Surrogate-model predictions

* In2O3, Si_i with charge +2, bixbyite: ML-estimated r2SCAN migration barrier 1.54 eV
* silicon, Co_Si + V_Si complex in charge state -2: ML-estimated r2SCAN diffusion barrier 1.33 eV
* ZnSe, vacancy-assisted C on Se sites (with V_Se) in the +2 charge state, zinc-blende: estimated r2SCAN activation energy for migration 1.68 eV
* 4H-SiC, H on the Si site paired with a Si vacancy, q = +1: estimated HSE06 migration barrier 4.5 eV
* hafnon, HfSiO4, diffusing Re interstitials carrying total charge +3: estimated r2SCAN kinetic barrier to long-range diffusion 1.39 eV
* HfO2 [P21/c], Fe migration by the interstitial mechanism, monoclinic, charge +2: ML-predicted HSE06 energy barrier for diffusion (excluding formation) 3.55 eV
* MgO [Fm-3m], +3 state of diffusing Cl interstitials, rock-salt: surrogate r2SCAN migration barrier 1.77 eV
* SnO, Br_int carrying total charge +1, tetragonal: ML-estimated r2SCAN energy barrier for diffusion (excluding formation) 0.5 eV
* Y2O3 [Ia-3], tellurium hopping via vacancies, bixbyite, on O's site, paired with a vacancy of O, charge +2: ML-r2SCAN energy barrier for diffusion (excluding formation) 2.4 eV
* GeO2 [P42/mnm], vacancy-mediated gallium diffusion, rutile, on Ge's site, paired with a vacancy of Ge, charge -5: ML-predicted r2SCAN diffusion barrier 2.47 eV
* InGaZnO4 [P2/m], Te_int with charge 0, ordered crystalline: estimated r2SCAN migration enthalpy 0.68 eV
* α-quartz SiO2, interstitial H in charge state -1: ML-estimated HSE06 rate-limiting migration barrier 0.72 eV